compound & space group & theory & predicted band gap [eV] \\
\hline
MgPtVSb & C2/m & ML-r2SCAN meta-GGA & 0.0 \\
NaAgUS3 & P21/m & ML-r2SCAN meta-GGA & 0.4 \\
NaMo2Ta3O12 & C2 & ML-r2SCAN+U & 1.2 \\
Cr3EuO6 & I2_12_12_1 & ML-r2SCAN meta-GGA & 0.0 \\